Surrogate-model predictions

We ran ML-r2SCAN+rVV10 on a Ta₃S₂(010)/BiOF(001) stack (remark: this method failed a lab check: work of separation) and found that its work of separation is 0.31 J/m². We ran ML-r2SCAN+rVV10 on a Re(101̄0)/NbAs₂(001) stack and found that its work of separation is 3.92 J/m². We ran ML-r2SCAN+rVV10 on a ZrSi(010)/Ti₂O(0001) stack and found that its work of separation is 4.39 J/m². We ran ML-r2SCAN+rVV10 on a HgF₂(111)/RbCl(100) stack and found that its work of separation is 0.42 J/m². When a Ti₃Al(0001)/YGa₂(101̄1) stack is calculated with ML-r2SCAN+rVV10, the work of separation is 2.95 J/m². When Re(0001) on SrVO3(110) (cubic perovskite structure) is calculated with ML-r2SCAN+rVV10 (remark: this method has passed no lab check, and failed one on pairs that react), the work of separation is 1.63 J/m². When a BaS(100)/SnS₂(0001) stack is calculated with ML-r2SCAN+rVV10, the work of separation is 0.41 J/m². When a V₃Si(100)/VB₂(101̄2) stack is calculated with ML-r2SCAN+rVV10, the work of separation is 4.53 J/m². When a Ta₂Si(101)/YMg(100) stack is calculated with ML-r2SCAN+rVV10, the work of separation is 2.96 J/m². We ran ML-r2SCAN+rVV10 on Fm-3m TaC(100) on I-43d Y2C3(100) and found that its work of separation is 1.77 J/m². We ran ML-r2SCAN+rVV10 on the Al₃Sc(111)/BeAl₂O₄(101) (olivine type) interface (remark: this method failed a lab check: a work of adhesion's change between two substrates) and found that its work of separation is 1.43 J/m². We ran ML-r2SCAN+rVV10 on a Cr₃C₂(001)/tetragonal BaTiO₃(100) stack (remark: this method failed a lab check: work of separation) and found that its work of separation is 3.41 J/m². We ran ML-r2SCAN+rVV10 on a Cr₃C₂(100)/CsPbCl₃(100) stack (remark: this method failed a lab check: work of separation) and found that its work of separation is 1.76 J/m². We ran ML-r2SCAN+rVV10 on Pnma NaMgF3(010) on P4/nmm PbBrF(001) and found that its work of separation is 0.23 J/m². We ran ML-r2SCAN+rVV10 on P4/mbm Nb3Si2(110) on Pbcn W2C(010) and found that its work of separation is 5.12 J/m². We ran ML-r2SCAN+rVV10 on a HfB₂(112̄0)/Pt(111) stack and found that its work of separation is 5.64 J/m². When a NiSi₂(111)/YI₃(0001) stack is calculated with ML-r2SCAN+rVV10 (remark: this method failed a lab check: work of separation), the work of separation is 0.31 J/m². We ran ML-r2SCAN+rVV10 on a LiF(100)/Mg₂GeO₄(110) stack and found that its work of separation is 0.58 J/m². When a Co₂Si(100)/rhombohedral GeTe(112̄0) stack is calculated with ML-r2SCAN+rVV10 (remark: this method failed a lab check: work of separation), the work of separation is 2.87 J/m². When a Lu₂Sn₂O₇(110)/HfSe₃(101̄) stack is calculated with ML-r2SCAN+rVV10, the work of separation is 1.17 J/m². When an YTaO₄(001)/ZnPtF₆(011̄2) stack is calculated with ML-r2SCAN+rVV10, the work of separation is 1.08 J/m². When a ZrGe(010)/YN(100) stack is calculated with ML-r2SCAN+rVV10 (remark: this method failed a lab check: work of separation), the work of separation is 1.69 J/m². When Pnma SrNbO3(010) on Fm-3m MgS(100) is calculated with ML-r2SCAN+rVV10 (remark: this method failed a lab check: work of separation), the work of separation is 0.99 J/m². When an AuSn(101̄0)/Sr(101̄0) stack is calculated with ML-r2SCAN+rVV10, the work of separation is 1.92 J/m².